Output of a DFT surrogate:

Formula & Space group & Case & Method & Thermal-conductivity-weighted median phonon lifetime [ps] \\
\hline
Sc2ThO5 & Cmc21 & at 300 K & ML-r²SCAN & 18.9 \\
MnZr$_{2}$NbO$_{8}$ & C2/m & at 300 K & ML-r2SCAN+U & 3.38 \\
MoW3O12 & P-3m1 & at 300 K & ML-r²SCAN & 4.10 \\
Sr3ZnSe4O12 & P2/m & at 300 K & ML-r²SCAN & 4.9 \\
CaNiSi$_{2}$O$_{6}$ & C2/c & at 300 K & ML-r2SCAN+U & 6.5 \\
Sr2Yb(BO3)2F & P21/m & at 300 K & ML-r²SCAN & 5.7 \\
Ba4HfMoP3N3 & Cmc21 & at 300 K & ML-r²SCAN & 14.5 \\
K$_{3}$Ca$_{2}$SbO$_{6}$ & C2 & at 300 K & ML-r²SCAN & 7.9 \\
Ca$_{3}$Sb$_{2}$Mo$_{3}$O$_{12}$ & P2$_{1}$/c & at 300 K & ML-r²SCAN & 10.0 \\
Na$_{2}$Cs$_{2}$B$_{2}$O$_{5}$ & Cmcm & at 300 K & ML-r²SCAN & 3.05 \\
AlSF & Ia-3d & at 300 K & ML-r2SCAN+U & 3.32 \\
RbScO$_{2}$ & R-3m & at 300 K & ML-r²SCAN & 4.9 \\
NiIn$_{2}$PbO$_{6}$ & P31m & at 300 K & ML-r2SCAN+U & 29.8 \\
AgCoAuF$_{6}$ & P312 & at 300 K & ML-r2SCAN+U & 4.2 \\
Sr$_{3}$B$_{2}$N$_{4}$ & Pnnm & at 300 K & ML-r²SCAN & 4.4 \\
K$_{2}$S$_{3}$ & Cmc2$_{1}$ & at 300 K & ML-r2SCAN+rVV10 & 4.5 \\